Machine-learning estimates, not calculations

A substitutional W impurity at the Ga site complexed with a substitutional S impurity at the P site in cubic GaP was studied in ML-HSE06 (remark: shallow levels aren't counted), where its transition level above valence band (+2/+1) equals 0.92 eV.
Li in an interstitial position complexed with a substitutional Ni impurity at the W site in 2H-WS2 was studied in ML-predicted HSE06 (remark: shallow levels aren't counted), where its transition level above valence band (0/-1) equals 0.54 eV.